Properties predicted by machine learning for real and hypothetical materials:

ML-r2SCAN+rVV10 with HSE06 band edges predicts that P4/nmm PrOBr(001) on Pm-3m CsPbCl3(110) (remark: 4f levels left out) has a valence band offset of PrOBr with respect to CsPbCl<sub>3</sub> of -2.02 eV. ML-r2SCAN+rVV10 with HSE06 band edges predicts that Fd-3m MgAl2O4(110) on P21/c LaTaO4(100) has a valence band offset of MgAl<sub>2</sub>O<sub>4</sub> with respect to LaTaO<sub>4</sub> of -0.02 eV.